Cu3Sn(001)/silicon carbide (110) [F-43m] stack | ML-r2SCAN+rVV10 with HSE06 band edges (remark: this method failed a lab check) | electron injection barrier: 0.61 eV
YMg(111)/Ba2PdF6(111) stack | ML-r2SCAN+rVV10 with HSE06 band edges (remark: this method failed a lab check) | electron injection barrier: 0.94 eV